formula & symmetry & case & method & remark & (−/0) defect level above the top of the valence band [eV] \\
\hline
GaS (gallium(II) sulfide) & #194 & F dopant on a S site & ML-HSE06 & further charges may be stable & 1.40 \\
BiTl$_{3}$Sb$_{2}$Te$_{6}$ & #12 & Pb dopant on a Bi site & ML-r²SCAN+rVV10 with HSE06 band edges & further charges may be stable & 0.00 \\
Rh$_{2}$PtK$_{2}$O$_{6}$ & #146 & vanadium dopant on a Rh site & ML-r²SCAN with HSE06 band edges & further charges may be stable & 2.41 \\
CdZn4Se5 & R3m & Pd on Zn's site & ML-HSE06 & further charges may be stable & 1.26 \\